## hypodiboric acid in P2_1/c, no. 14
ML-r2SCAN+rVV10 results
linear pressure coefficient of E_g: 0 meV/GPa

## BeTl2V4BS4O8 in P-1, no. 2
ML-r2SCAN+U results
linear pressure coefficient of E_g: -11 meV/GPa

## Mg4CoO5 in C2/m
ML-r2SCAN+U results
linear pressure coefficient of E_g: -6 meV/GPa

## ordered K0.5Na0.5ZnAs4S3 in P-1, no. 2
ML-r2SCAN results
linear pressure coefficient of E_g: -59 meV/GPa

## AlSe3VS8 in R3m
ML-r2SCAN results
linear pressure coefficient of E_g: -23 meV/GPa

## LuVCo2SbO8 in Fm-3m, no. 225
ML-r2SCAN+U results
linear pressure coefficient of E_g: -4 meV/GPa

## N(OH)3 in P6_3/m, no. 176
ML-r2SCAN results
linear pressure coefficient of E_g: -25 meV/GPa

## RbBaNbSe4 in Pnma, no. 62
ML-r2SCAN+rVV10 results
linear pressure coefficient of E_g: -65 meV/GPa

## LaZnIrO5 in C2/c
ML-r2SCAN results
linear pressure coefficient of E_g: -3 meV/GPa

## Ba5Si2N6 in C2/m
ML-r2SCAN results
linear pressure coefficient of E_g: 29 meV/GPa

## Ba3Sr3GaSb4 in P-1, no. 2
ML-r2SCAN+rVV10 results
linear pressure coefficient of E_g: -31 meV/GPa

## PHOBr2 in P2_1/c, no. 14
ML-r2SCAN+rVV10 results
linear pressure coefficient of E_g: -59 meV/GPa

## dipotassium pentafluoroaluminate in C2/m, no. 12
ML-r2SCAN+U results
linear pressure coefficient of E_g: 139 meV/GPa

## Dy3NbO4Br6 in P6_3/m, no. 176
ML-r2SCAN results
remark: 4f levels left out
linear pressure coefficient of E_g: -10 meV/GPa

## Pr3DyO6 in R-3, no. 148
ML-r2SCAN+U results
remark: 4f levels left out
linear pressure coefficient of E_g: 27 meV/GPa

## TlReO4 in C2
ML-r2SCAN+U results
linear pressure coefficient of E_g: -196 meV/GPa

## Sr2CdS3 in Fdd2, no. 43
ML-r2SCAN results
linear pressure coefficient of E_g: 41 meV/GPa

## NaH2AsS4 in Fdd2, no. 43
ML-r2SCAN results
linear pressure coefficient of E_g: -52 meV/GPa

## Li2CaS2 in P-3m1, no. 164
ML-r2SCAN+rVV10 results
linear pressure coefficient of E_g: -30 meV/GPa

## Sr2LaMoO6 in Pm, no. 6
ML-r2SCAN+U results
linear pressure coefficient of E_g: -9 meV/GPa

## Y2MgBeSe5 in Cmc2_1, no. 36
ML-r2SCAN results
linear pressure coefficient of E_g: -36 meV/GPa

## ordered Mg0.5Hg0.5Rh2Se4 in Fd-3m, no. 227
ML-r2SCAN results
linear pressure coefficient of E_g: 13 meV/GPa

## C6H2N3Cl3 in P21
ML-r2SCAN+rVV10 results
linear pressure coefficient of E_g: -100 meV/GPa

## CaSb3O6 in P2_1/c, no. 14
ML-r2SCAN+U results
linear pressure coefficient of E_g: -21 meV/GPa

## RbErO2 in P2_12_12_1, no. 19
ML-r2SCAN+rVV10 results
remark: 4f levels left out
linear pressure coefficient of E_g: 44 meV/GPa

## CdCrLu3O7 in Cmme, no. 67
ML-r2SCAN+U results
linear pressure coefficient of E_g: 4 meV/GPa

## RaScTe2F in P4/mmm, no. 123
ML-r2SCAN+rVV10 results
linear pressure coefficient of E_g: -22 meV/GPa

## Sn9H14AuN3O5 in P-1
ML-r2SCAN+rVV10 results
linear pressure coefficient of E_g: -174 meV/GPa

## Li3AuO3 in P4_2/mnm, no. 136
ML-r2SCAN results
linear pressure coefficient of E_g: 15 meV/GPa

## titanium(IV) pyrophosphate in Pa-3, no. 205
ML-r2SCAN results
linear pressure coefficient of E_g: 53 meV/GPa

## La3Co2ScO9 in P-3m1, no. 164
ML-r2SCAN+U results
linear pressure coefficient of E_g: 10 meV/GPa